Machine-learning estimates, not calculations

Task: estimate the estimated HSE06 result for the nearest-neighbour configuration of the C vacancy and the As-on-C substitution in 4H-SiC (remark: shallow levels aren't counted).
Answer: E(+3/+2) − E_VBM 1.08 eV

Q: What does ML-HSE06 give for the Al_N-Mg_Al pair in wurtzite AlN?
A: The fixed-charge binding energy (q = +4) is 3.11 eV.

Task: estimate the estimated HSE06 result for interstitial sodium beside substitutional lutetium on the indium sublattice in zinc-blende InP in F-43m.
Answer: binding energy evaluated at the valence band's top 0.03 eV

Task: estimate the surrogate HSE06 result for the nearest-neighbour pair of the Sb_Zn substitutional defect and F at an interstitial site in wurtzite ZnO (remark: shallow levels aren't counted).
Answer: transition level below conduction band (+2/+1) 0.66 eV

Task: estimate the estimated HSE06 result for Be at an interstitial site with Si substituting for As as its nearest neighbour in zinc-blende GaAs in F-43m.
Answer: neutral complex dissociation energy 1.68 eV

Task: estimate the estimated HSE06 result for migration of interstitial Sr in GeO2 in P3121 (α-quartz, charge +2).
Answer: migration barrier 0.37 eV

Task: estimate the ML-predicted HSE06 result for Hf at a site normally held by In and Al on the Zn sublattice on neighbouring sites in InGaZnO4 in P2/m (an ordered alloy).
Answer: binding energy (positive if they attract) (Fermi level at the valence band's top) -0.19 eV

Task: estimate the ML-HSE06 result for a vacancy of Ga next to interstitial Li in wurtzite GaN in P63mc.
Answer: complex binding energy for total charge -2 3.37 eV

Task: estimate the ML-HSE06 result for Sn at a site normally held by Si immediately neighbouring Cl on the Si sublattice in silicon.
Answer: binding energy associated with Cl_Si(0) + Sn_Si(0) → Cl_Si–Sn_Si(0) 0.49 eV

Q: What does surrogate HSE06 give for substitutional nitrogen on the oxygen sublattice next to rhenium substituting for silicon in low quartz (SiO2)?
A: The binding energy for all-neutral constituents is 3.04 eV.

Q: What does estimated r2SCAN give for Pt migration by the interstitial mechanism in YF3 in Pnma (orthorhombic, charge 0)?
A: The hopping barrier for long-range diffusion is 1.16 eV.

Task: estimate the ML-estimated HSE06 result for the C_i-H_i complex in θ-Al2O3.
Answer: binding energy for C_i(-1) + H_i(+1) → C_i–H_i(0) 2.09 eV

Q: What does ML-r2SCAN give for mobile interstitial Na in the +1 charge state in MgO in Fm-3m (rock-salt)?
A: The migration enthalpy is 1.29 eV.

Q: What does surrogate HSE06 give for a B_La substitution paired with a cobalt interstitial in rhombohedral LaAlO3 in R-3c (remark: shallow levels aren't counted)?
A: The ε(+1/0) referenced to the valence band edge is 3.99 eV.

Task: estimate the ML-predicted r2SCAN result for Pt migration by the vacancy mechanism in Au in Fm-3m (fcc, on Au's site, paired with a vacancy of Au).
Answer: migration barrier 1.09 eV

Task: estimate the ML-HSE06 result for a complex of I substituting for O and one Ni atom in an interstitial position at nearest-neighbour separation in hexagonal La2O3.
Answer: binding energy (positive if they attract) (I_O(+3) + Ni_i(+3) → I_O–Ni_i(+6)) -0.95 eV

Q: What does estimated r2SCAN give for vacancy-mediated N_W (V_W partner) in W in Im-3m (bcc)?
A: The migration energy is 1.73 eV.

Q: What does ML-estimated HSE06 give for the nearest-neighbour configuration of Cd on the Zr sublattice and the C_O substitutional defect in HfZrO4 in Pc (an ordered alloy) (remark: shallow levels aren't counted)?
A: The (+2/0) level measured from the valence band maximum is 3.43 eV.

Q: What does surrogate HSE06 give for the B_Zr-N_O complex in monoclinic ZrO2?
A: The binding energy (positive if they attract) (between neutral defects) is 2.54 eV.

Task: estimate the estimated HSE06 result for C on the F sublattice immediately neighbouring Na occupying one Ca site in fluorite CaF2.
Answer: binding energy (positive if they attract) (C_F(+3) + Na_Ca(-1) → C_F–Na_Ca(+2)) 2.27 eV

Q: What does surrogate HSE06 give for a Mo atom occupying a Ga site next to interstitial H in β-Ga2O3?
A: The binding energy of the +4 complex is -0.99 eV.

Q: What does estimated HSE06 give for one Nb atom in place of a host Si atom paired with substitutional Ti on the Si site at nearest-neighbour distance in hafnon, HfSiO4?
A: The binding energy of the neutral pair is 0.4 eV.

Q: What does surrogate HSE06 give for a complex of As replacing a B atom and Ge on the B site in cubic BAs?
A: The binding energy (attraction positive) for As_B(+1) + Ge_B(+1) → As_B–Ge_B(+2) is -0.46 eV.

Task: estimate the ML-HSE06 result for He in interstitial configuration in the +2 charge state in bulk 2H-MoS2.
Answer: kinetic barrier to long-range diffusion 0.89 eV

Q: What does ML-predicted HSE06 give for Be on Hf's site next to a vacancy of Hf in polar orthorhombic HfO2?
A: The pair binding energy for a Fermi level at mid-gap is -0.66 eV.

Q: What does estimated r2SCAN give for the interstitial Mo atom with charge +2 in Y3Al5O12 (garnet)?
A: The migration energy is 1.22 eV.

Task: estimate the estimated HSE06 result for Li on Sn's site next to S on O's site in rutile SnO2.
Answer: binding energy (positive if they attract) (Li_Sn(-1) + S_O(+2) → Li_Sn–S_O(+1)) 4.74 eV

Task: estimate the estimated HSE06 result for a complex of a C vacancy and an extra, interstitial F atom in C in Fd-3m.
Answer: binding energy of the 0 complex 5.01 eV

Q: What does ML-HSE06 give for the Al_Si-I_O complex in orthorhombic Si2N2O (remark: shallow levels aren't counted)?
A: The transition level below conduction band (+2/+1) is 6.17 eV.

Q: What does ML-estimated r2SCAN give for the O_N–V_N complex with charge 0 in β-Si3N4?
A: The rate-limiting migration barrier is 5.1 eV.

Task: estimate the estimated HSE06 result for the Al-on-Ti substitution immediately neighbouring Ga on the Sr sublattice in tetragonal SrTiO3.
Answer: complex binding energy, Al_Ti(-1) + Ga_Sr(+1) → Al_Ti–Ga_Sr(0) 0.08 eV

Task: estimate the ML-predicted HSE06 result for Li on Si's site next to N on O's site in zircon, ZrSiO4.
Answer: binding energy (attraction positive) for Li_Si(0) + N_O(+1) → Li_Si–N_O(+1) 4.43 eV